# Machine-learning estimates for known or invented materials

We ran ML-HSE06 hybrid DFT on the (210) surface plane of Ba₃Zn₅Sc₂O₁₁ (F-43m) (from the bulk band edges) and found that its ionisation energy is 5.3 eV. We ran ML-HSE06 + SOC on the Cd₀.₆₂₅Hg₀.₃₇₅Se–Hg₀.₃₇₅Cd₀.₆₂₅S₀.₃₁₂₅Te₀.₆₈₇₅ heterointerface, (001) orientation, at the in-plane lattice constant of Hg₀.₀₆₂₅Cd₀.₉₃₇₅Te (remark: this method failed a lab check) and found that its VBO (Hg₀.₃₇₅Cd₀.₆₂₅Se − Hg₀.₃₇₅Cd₀.₆₂₅S₀.₃₁₂₅Te₀.₆₈₇₅) is -0.2 eV. When 6H silicon carbide (0001)A deposited on copper(I) bromide (110) (F-43m) is calculated with ML-r²SCAN+rVV10 with HSE06 band edges, the VBO (SiC − CuBr) is -0.7 eV. We ran ML-r²SCAN+rVV10 on Ag₃Sn(001) (Pmmn) on a ThCu₂P₂(10-11) (P-3m1) substrate (remark: this method failed a lab check) and found that its W_sep is 1.1 J m-2. When Pb on Bi's site in Bi4As2Se3 (P-3m1) is calculated with an ML model of the study of a defect (r²SCAN+rVV10, against HSE06's band edges) (remark: further charges may be stable), the ΔHf of the defect at EF = E_VBM + Eg/2 in its most favorable growth limit is 0.3 eV. When melt-quenched amorphous silver-germanium-tellurium (16 at.% Ag, 59 at.% Ge and 25 at.% Te) is calculated with ML-r²SCAN+rVV10 (remark: a learned potential made the glass), the E_form is 0.1 eV per atom. When copper(111) on top of trigonal boria-type boron oxide (01−11) is calculated with ML-r²SCAN+rVV10 (remark: this method failed a lab check), the W_sep is 0.4 J m-2. When Ca₃Y₂Sb₄ (Pc) is calculated with ML-r2SCAN meta-GGA, the bulk elastic modulus is 47 GPa.